formula  space group  system  theory  remark  result
MnNi4PuSi2  R3m  -  ML-r²SCAN  -  heat of formation -0.51 eV/atom
Zn3TeS2  Fdd2  (010) surface, from the bulk band edges  ML-r2SCAN+rVV10  -  IP 5.83 eV
MnO6Sr3  R-3  neutral V_{O}, O-rich  ML-r²SCAN  -  ΔE_f 0.18 eV
amorphous Ge27Se59S14  -  -  ML-r2SCAN with HSE06's shift  a learned potential made the glass; this method failed a lab check  predicted optical band gap (Tauc) 1.82 eV
MoSSe  P63mc  (10-16) slab  ML-r2SCAN+rVV10  -  IP 5.33 eV
Ba3MoO6  R-3  neutral V_{Ba}, Ba-rich  ML-r²SCAN  -  ΔE_f 8.21 eV
a-As42Te38Sb20  -  -  ML-r²SCAN  a learned potential made the glass  static relative permittivity ε_r 31.8
Bi4CoGe2Sc2  I4/mmm  (001) slab  ML-r²SCAN  -  work function Φ 4.17 eV